Compound, Symmetry, Case, Method, Remark, Result
orthorhombic SrZnSnSe4, Fdd2, "point defect V_Sr, optimal growth conditions for forming the defect", ML-r2SCAN with HSE06 band edges, further charges may be stable, energy of defect formation with the Fermi level at the gap centre 1.18 eV
trigonal In8Ga16Se27, P3m1, -, ML-r2SCAN meta-GGA, -, electronic contribution to the dielectric constant from r2SCAN 7.09